Surrogate-model predictions

Oxygen-site carbon paired with magnesium-site cadmium in B1 magnesium oxide was studied in surrogate DFT-HSE06, where its binding energy Eb for neutral pair from neutral constituents (energy cost of separating the pair) equals 0.56 eV. Within ML-predicted DFT-HSE06, aluminum-site silicon paired with a chlorine interstitial defect in wurtzite aluminum nitride (P63mc) (remark: shallow levels aren't counted) is found to have an ε(+2/+1) − Ev of 2.42 eV. Ge on Zr's site next to interstitial Cu in monoclinic ZrO2 (P21/c) was studied in surrogate DFT-HSE06, where its binding energy Eb for Ge_Zr^{+1} + Cu_i^{+2} → (Ge_Zr-Cu_i)^{+3} (energy cost of separating the pair) equals 0.51 eV. Within surrogate DFT-HSE06, antisite silicon on the carbon sublattice paired with a copper interstitial defect in 4H-silicon carbide (remark: shallow levels aren't counted) is found to have an Ec − ε(0/−1) of 0.45 eV. A hydrogen interstitial defect paired with a nitrogen interstitial defect in anatase (titanium dioxide) was studied in surrogate DFT-HSE06 (remark: shallow levels aren't counted), where its ε(+6/+4) − Ev equals 1.46 eV. Molybdenum-site aluminum paired with sulfur-site phosphorus in molybdenite (molybdenum disulfide) (P63/mmc) was studied in estimated DFT-HSE06 (remark: shallow levels aren't counted), where its acceptor ionization energy (0/−1) equals 0.21 eV. Within surrogate DFT-HSE06, gallium-site germanium paired with gallium-site zirconium in zinc-blende gallium phosphide is found to have a binding energy Eb for Ge_Ga^{+1} + Zr_Ga^{-1} → (Ge_Ga-Zr_Ga)^{0} (energy cost of separating the pair) of 0.43 eV. Within surrogate DFT-r2SCAN, Lu_i migration in corundum alumina (q=+1) is found to have a migration barrier of 2.35 eV. Bi on Ge's site next to Ga on Ge's site in zinc-blende SiGe (F-43m) (an ordered alloy) was studied in ML-estimated DFT-HSE06, where its binding energy Eb for Bi_Ge^{+1} + Ga_Ge^{-1} → (Bi_Ge-Ga_Ge)^{0} (energy cost of separating the pair) equals 0.32 eV. Hafnium-site lithium paired with zirconium-site zinc in monoclinic ordered Hf0.5Zr0.5O2 (Pc) (an ordered alloy) was studied in surrogate DFT-HSE06 (remark: shallow levels aren't counted), where its ε(−2/−3) − Ev equals 1.77 eV. Within ML-estimated DFT-HSE06, Pd_i migration in monoclinic hafnium oxide (q=0) is found to have a migration barrier of 2.3 eV. Within ML-estimated DFT-HSE06, Ag on Si's site next to Se on Si's site in diamond cubic Si (Fd-3m) is found to have a binding energy Eb for Ag_Si^{-1} + Se_Si^{+1} → (Ag_Si-Se_Si)^{0} (energy cost of separating the pair) of 2.13 eV. Within estimated DFT-HSE06, oxygen-site fluorine paired with oxygen-site sulfur in alpha-quartz silica is found to have a binding energy Eb for neutral pair from neutral constituents (energy cost of separating the pair) of 0.53 eV. Within ML-DFT-HSE06, oxygen-site carbon paired with an oxygen self-interstitial in hexagonal lanthanum oxide (remark: shallow levels aren't counted) is found to have an ε(0/−2) − Ev of 3.59 eV. Within ML-DFT-HSE06, zinc-site carbon paired with a fluorine interstitial defect in B4 zinc oxide is found to have a binding energy Eb for neutral pair from neutral constituents (energy cost of separating the pair) of 3.41 eV. Within ML-estimated DFT-HSE06, Mo on In's site next to Mo on In's site in bixbyite In2O3 (Ia-3) (remark: shallow levels aren't counted) is found to have an ε(+5/+4) − Ev of 0.84 eV. The molybdenum–vacancy pair moving on the beryllium sublattice in wurtzite beryllium oxide (q=0) was studied in ML-predicted DFT-HSE06, where its migration barrier equals 2.72 eV. Gallium-site hafnium paired with a sodium interstitial defect in wurtzite gallium nitride (P63mc) was studied in ML-DFT-HSE06, where its binding energy Eb for Fermi level at the conduction band minimum (energy cost of separating the pair) equals -0.38 eV. Within estimated DFT-HSE06, hafnium-site carbon paired with a vacant silicon site in tetragonal hafnium silicate (I41/amd) is found to have a binding energy Eb for C_Hf^{-2} + Va_Si^{-4} → (C_Hf-Va_Si)^{-6} (energy cost of separating the pair) of -1.12 eV. Within ML-DFT-HSE06, tungsten-site gallium paired with a vacant tungsten site in 2H-tungsten diselenide is found to have a binding energy Eb for Fermi level in the middle of the gap (energy cost of separating the pair) of 0.57 eV. Within ML-estimated DFT-HSE06, aluminum-site carbon paired with oxygen-site carbon in rhombohedral perovskite lanthanum aluminate is found to have a binding energy Eb for Fermi level at the valence band maximum (energy cost of separating the pair) of 0.68 eV. Within ML-DFT-HSE06, C on O's site next to P on Ga's site in beta-Ga2O3 (C2/m) is found to have a binding energy Eb for neutral pair from neutral constituents (energy cost of separating the pair) of 2.62 eV. Within surrogate DFT-r2SCAN, S_i migration in zinc-blende cadmium telluride (q=0) is found to have a migration barrier of 0.57 eV. Within ML-estimated DFT-r2SCAN, Fe migration by the interstitial mechanism in Si3N4 (P63/m) (β-phase, charge +2) is found to have a migration barrier of 0.35 eV. Within ML-DFT-HSE06, Ag on Ge's site next to interstitial Li in α-quartz GeO2 (P3121) (remark: shallow levels aren't counted) is found to have an acceptor ionization energy (0/−1) of 2.23 eV. Within ML-estimated DFT-HSE06, substitutional oxygen paired with substitutional silicon in diamond-cubic germanium is found to have a binding energy Eb for O_Ge^{-1} + Si_Ge^{0} → (O_Ge-Si_Ge)^{-1} (energy cost of separating the pair) of 0.5 eV. He_i migration in fcc platinum was studied in surrogate DFT-r2SCAN, where its migration barrier equals 0.66 eV. Within estimated DFT-HSE06, indium-site magnesium paired with indium-site molybdenum in CuAu-type In0.5Ga0.5As (an ordered alloy) is found to have a binding energy Eb for Fermi level at the valence band maximum (energy cost of separating the pair) of 0.25 eV. Tin-site silicon paired with tin-site yttrium in rutile tin dioxide was studied in estimated DFT-HSE06 (remark: shallow levels aren't counted), where its ε(+1/0) − Ev equals 0.57 eV. Within ML-estimated DFT-r2SCAN, the nickel–vacancy pair moving on the calcium sublattice in fluorite-type calcium fluoride (q=-2) is found to have a migration barrier of 1.87 eV. Ba on C's site next to interstitial Fe in C (Fd-3m) was studied in estimated DFT-HSE06 (remark: shallow levels aren't counted), where its ε(+1/0) − Ev equals 1.96 eV. Cl on P's site next to I on P's site in zinc-blende InP (F-43m) was studied in ML-DFT-HSE06, where its binding energy Eb for Cl_P^{+2} + I_P^{+2} → (Cl_P-I_P)^{+4} (energy cost of separating the pair) equals -1 eV.